trigonal CaBAsO5 in P3121
functional: ML-r²SCAN
predicted bandgap volume deformation potential α_V: -3.30 eV